Estimates for ideal, clean interfaces

Compound  Functional  Remark  Result
Co₂B(110) (I4/mcm)/MoO₂(001) (P4₂/mnm) interface  estimated r2SCAN+rVV10  -  ideal work of separation (W_sep) 2.94 J/m^2
Cu₂ZnSiS₄(010) (Pmn2₁)/SrMg₂N₂(0001) (P3̄m1) interface  estimated r2SCAN+rVV10  -  ideal work of separation (W_sep) 1.03 J/m^2
Fe₃C(010) (Pnma)/MoTe₂(0001) (P6₃/mmc) interface  estimated r2SCAN+rVV10  this method failed a lab check: work of separation  ideal work of separation (W_sep) 1.21 J/m^2
Pm-3m LaSn3(100) on Fm-3m LaSb(100)  estimated r2SCAN+rVV10  -  ideal work of separation (W_sep) 1.41 J/m^2
Ti₃AlN(110) (Pm3̄m)/BiInO₃(100) (Pna2₁) interface  estimated r2SCAN+rVV10  this method failed a lab check: work of separation  ideal work of separation (W_sep) 4.14 J/m^2
CoSi₂(110) (Fm3̄m)/PrHg(110) (Pm3̄m) interface  estimated r2SCAN+rVV10  -  ideal work of separation (W_sep) 2.81 J/m^2
LaOCl(001) (P4/nmm)/MgSb₂O₆(001) (P4₂/mnm) interface  estimated r2SCAN+rVV10  -  ideal work of separation (W_sep) 0.55 J/m^2
Pnma CaTiO3(001) on P-43m Cu3NbSe4(110)  estimated r2SCAN+rVV10  -  ideal work of separation (W_sep) 0.86 J/m^2
YPt₃(100) (Pm3̄m)/Cu₂CdSnTe₄(001) (I4̄2m) interface  estimated r2SCAN+rVV10  this method failed a lab check: work of separation  ideal work of separation (W_sep) 2.12 J/m^2
La(100) (Fm3̄m)/Nb₅Ge₃(110) (I4/mcm) interface  estimated r2SCAN+rVV10  -  ideal work of separation (W_sep) 2.79 J/m^2
SrSn(001) (Cmcm)/K₃As(0001) (P6₃/mmc) interface  estimated r2SCAN+rVV10  this method failed a lab check: work of separation  ideal work of separation (W_sep) 0.41 J/m^2
MgIn₂S₄(100) (Fd3̄m)/BaO(100) (Fm3̄m) interface  estimated r2SCAN+rVV10  -  ideal work of separation (W_sep) 0.64 J/m^2
P6/mmm SrPd5(10-10) on I4/mcm TiSb2(101)  estimated r2SCAN+rVV10  -  ideal work of separation (W_sep) 3.03 J/m^2
TiPtSn(100) (F4̄3m)/RbCaF₃(100) (Pm3̄m) interface  estimated r2SCAN+rVV10  -  ideal work of separation (W_sep) 0.76 J/m^2
NiSb(101̄0) (P6₃/mmc)/RbErO₂(101̄4) (R3̄m) interface  estimated r2SCAN+rVV10  this method failed a lab check: work of separation  ideal work of separation (W_sep) 0.55 J/m^2
YZn(100) (Pm3̄m)/CaNb₂O₄(010) (Pbcm) interface  estimated r2SCAN+rVV10  this method failed a lab check: work of separation  ideal work of separation (W_sep) 1.17 J/m^2
Ti₂InN(101̄0) (P6₃/mmc)/CoAl(100) (Pm3̄m) interface  estimated r2SCAN+rVV10  -  ideal work of separation (W_sep) 3.39 J/m^2
Ni₂Si(100) (Pnma)/ScNbO₄(110) (P2/c) interface  estimated r2SCAN+rVV10  this method failed a lab check: work of separation  ideal work of separation (W_sep) 1.23 J/m^2
TaB₂(101̄1) (P6/mmm)/NaI(100) (Fm3̄m) interface  estimated r2SCAN+rVV10  this method failed a lab check: work of separation  ideal work of separation (W_sep) 0.4 J/m^2
W(111) (Im3̄m)/WSi₂(001) (I4/mmm) interface  estimated r2SCAN+rVV10  -  ideal work of separation (W_sep) 4.76 J/m^2
Co(0001) on Ta2O5(111) (B-type pentoxide structure)  estimated r2SCAN+rVV10  this method failed a lab check: a work of adhesion's change between two substrates  separation work 1.23 J/m^2
R-3m Pt2Te3(0001) on P21/m V2O5(001)  estimated r2SCAN+rVV10  this method failed a lab check: work of separation  ideal work of separation (W_sep) 0.35 J/m^2
FeCo(110) (Pm3̄m)/ScSi(010) (Cmcm) interface  estimated r2SCAN+rVV10  -  ideal work of separation (W_sep) 2.8 J/m^2
Ru(0001) deposited on antifluorite-type Li₂O(110)  estimated r2SCAN+rVV10  this method failed a lab check: a work of adhesion's change between two substrates  separation work 1.4 J/m^2
MnTiO₃(101̄4) (R3̄)/K₂S₃(100) (Cmc2₁) interface  estimated r2SCAN+rVV10  -  ideal work of separation (W_sep) 0.67 J/m^2
PtTe(0001) (R3̄m)/MgBr₂(0001) (P3̄m1) interface  estimated r2SCAN+rVV10  this method failed a lab check: work of separation  ideal work of separation (W_sep) 0.25 J/m^2
WO₃(001) (P4/nmm)/CaMoO₄(001) (I4₁/a) interface  estimated r2SCAN+rVV10  -  ideal work of separation (W_sep) 0.52 J/m^2
Hf(0001) deposited on molybdenum disilicide-type WSi₂(001)  estimated r2SCAN+rVV10  this method has passed no lab check, and failed one on pairs that react  separation work 4.31 J/m^2
YB₂(101̄1) (P6/mmm)/HfO₂(001) (P4₂/nmc) interface  estimated r2SCAN+rVV10  this method failed a lab check: work of separation  ideal work of separation (W_sep) 1.9 J/m^2
Fd-3m Gd2Ti2O7(110) on Fm-3m Rb2TeCl6(110)  estimated r2SCAN+rVV10  -  ideal work of separation (W_sep) 0.55 J/m^2
Ge₂ON₂(110) (Cmc2₁)/Ba₃GeO(010) (Pnma) interface  estimated r2SCAN+rVV10  -  ideal work of separation (W_sep) 2.59 J/m^2
PdCoO₂(011̄2) (R3̄m)/CdS(110) (F4̄3m) interface  estimated r2SCAN+rVV10  this method failed a lab check: work of separation  ideal work of separation (W_sep) 1.09 J/m^2